monoclinic FeGe3O8 (space group C2, no. 5) by ML-r2SCAN+U => separation between the lowest conduction band and the next one of the same spin 0.9 eV
orthorhombic AgNpCs2F8 (space group Imm2, no. 44) by ML-r2SCAN => separation between the lowest conduction band and the next one of the same spin 0.1 eV
monoclinic CuHgF4 (space group P2_1/c, no. 14) by ML-r2SCAN => separation between the lowest conduction band and the next one of the same spin 0.4 eV
tetragonal Cr2PdRb2O6 (space group P4mm, no. 99) by ML-r2SCAN+U => separation between the lowest conduction band and the next one of the same spin 0.2 eV
triclinic C4H8Cl3NiO2 (space group P-1, no. 2) by ML-r2SCAN+rVV10 => separation between the lowest conduction band and the next one of the same spin 0.0 eV
CaVCrCdO6 (space group C2/c) by ML-r2SCAN+U => separation between the lowest conduction band and the next one of the same spin 0.0 eV
monoclinic SeY2RuO6 (space group P2_1/c, no. 14) by ML-r2SCAN => separation between the lowest conduction band and the next one of the same spin 0.0 eV
trigonal Re2PuBa3N8 (space group P-3m1, no. 164) by ML-r2SCAN => separation between the lowest conduction band and the next one of the same spin 0.1 eV
tetragonal MnSr2TlO5 (space group P4/mmm, no. 123) by ML-r2SCAN+U => separation between the lowest conduction band and the next one of the same spin 0.6 eV
triclinic InMnAgTe3 (space group P-1, no. 2) by ML-r2SCAN+rVV10 => separation between the lowest conduction band and the next one of the same spin 0.2 eV
triclinic Ir2Zr3VP6O24 (space group P1, no. 1) by ML-r2SCAN+U => separation between the lowest conduction band and the next one of the same spin 0.1 eV
C10H9CuCl3O6PV (space group P-1) by ML-r2SCAN+rVV10 => separation between the lowest conduction band and the next one of the same spin 0.1 eV